Machine-learning estimates, not calculations

rhombohedral BaTiO3(11-20) with a tetragonal Sr3Ti2O7(001) overlayer
functional: ML-r2SCAN+rVV10
interface separation energy: 0.76 J m-2

hexagonal PbI2(0001) with a L21 Co2MnGe(111) overlayer
functional: ML-r2SCAN+rVV10
remark: this method failed a lab check: work of separation
interface separation energy: 0.65 J m-2

bcc Na(100) with an orthorhombic ScSi(010) overlayer
functional: ML-r2SCAN+rVV10
interface separation energy: 0.74 J m-2

hexagonal LaGa2(10-12) with a cubic LuS(100) overlayer
functional: ML-r2SCAN+rVV10
interface separation energy: 1.33 J m-2

cubic Rb2Te(110) with a cubic InP(100) overlayer
functional: ML-r2SCAN+rVV10
interface separation energy: 0.74 J m-2

bcc Mo(110) with a tetragonal NbTe4(110) overlayer
functional: ML-r2SCAN+rVV10
interface separation energy: 2.3 J m-2

rhombohedral Sb2TeSe2(0001) with a monoclinic Te2O5(100) overlayer
functional: ML-r2SCAN+rVV10
interface separation energy: 0.33 J m-2

R-3m SnSb2Te4(0001) on Pmn21 Ag3PSe4(110)
functional: ML-r2SCAN+rVV10
interface separation energy: 0.24 J m-2

cubic LuMg(100) with an AlB2-type YSi2(10-11) overlayer
functional: ML-r2SCAN+rVV10
interface separation energy: 2.55 J m-2

tetragonal TaO2(100) with a bcc Na(111) overlayer
functional: ML-r2SCAN+rVV10
interface separation energy: 1.05 J m-2

NaTl-type LiGa(111) with a fluorite-type DyH2(111) overlayer
functional: ML-r2SCAN+rVV10
interface separation energy: 1.04 J m-2

cubic TiIr3(110) with an A15 Nb3Au(110) overlayer
functional: ML-r2SCAN+rVV10
interface separation energy: 6.46 J m-2

cubic InP(110) with a tetragonal CdSnAs2(100) overlayer
functional: ML-r2SCAN+rVV10
interface separation energy: 0.87 J m-2

hexagonal LiPd(10-11) with a hexagonal Pd2Si(11-21) overlayer
functional: ML-r2SCAN+rVV10
interface separation energy: 2.86 J m-2

hexagonal PbI2(0001) [4H polytype] with a bcc Na(110) overlayer
functional: ML-r2SCAN+rVV10
remark: this method failed a lab check: work of separation
interface separation energy: 0.21 J m-2

tetragonal Sn(110) with a monoclinic Ta6S(001) overlayer
functional: ML-r2SCAN+rVV10
interface separation energy: 3.48 J m-2

Im-3m Cr(110) on P2/c InNbO4(010)
functional: ML-r2SCAN+rVV10
remark: this method failed a lab check: work of separation
interface separation energy: 2.57 J m-2

monoclinic Hf2Te(001) with an orthorhombic TiSi(110) overlayer
functional: ML-r2SCAN+rVV10
interface separation energy: 1.45 J m-2

bcc Na(110) with a L12 ScRh3(100) overlayer
functional: ML-r2SCAN+rVV10
interface separation energy: 1.64 J m-2

γ-Sr2GeSe4(010) with a cubic GeTe(110) overlayer
functional: ML-r2SCAN+rVV10
interface separation energy: 0.46 J m-2

monoclinic GeS2(001) with an orthorhombic ZrPtGe(001) overlayer
functional: ML-r2SCAN+rVV10
remark: this method failed a lab check: work of separation
interface separation energy: 1.05 J m-2

orthorhombic AuSn4(010) with a fcc Co(111) overlayer
functional: ML-r2SCAN+rVV10
interface separation energy: 2.59 J m-2

tetragonal Ti3Ge(110) with a rhombohedral LiPb(11-20) overlayer
functional: ML-r2SCAN+rVV10
interface separation energy: 1.62 J m-2

monoclinic PbTi3O7(001) with a D88 Ti5Si3(0001) overlayer
functional: ML-r2SCAN+rVV10
remark: this method failed a lab check: work of separation
interface separation energy: 2.63 J m-2

hexagonal Na3Sb(10-10) with an orthorhombic W2C(010) overlayer
functional: ML-r2SCAN+rVV10
remark: this method failed a lab check: work of separation
interface separation energy: 1.42 J m-2

cubic AlAs(111)B with a fcc Rh(111) overlayer
functional: ML-r2SCAN+rVV10
remark: this method failed a lab check: work of separation
interface separation energy: 3.22 J m-2

face-centered cubic Ag(111) with a monoclinic NbSb2(001) overlayer
functional: ML-r2SCAN+rVV10
interface separation energy: 1.99 J m-2

F-43m BP(111)B on Fm-3m Na2O(111)
functional: ML-r2SCAN+rVV10
interface separation energy: 1.38 J m-2

hexagonal Pt2B(0001) with a tetragonal Sn(100) overlayer
functional: ML-r2SCAN+rVV10
interface separation energy: 2.71 J m-2

marcasite-type OsSb2(010) with a cubic TbHg(110) overlayer
functional: ML-r2SCAN+rVV10
remark: this method failed a lab check: work of separation
interface separation energy: 2.03 J m-2

Pnma CaTiO3(001) on F-43m GaN(110)
functional: ML-r2SCAN+rVV10
interface separation energy: 1.72 J m-2

orthorhombic AlInN2(010) [wurtzite (10-10)] with an orthorhombic NiGe(001) overlayer
functional: ML-r2SCAN+rVV10
remark: this method failed a lab check: work of separation
interface separation energy: 3.15 J m-2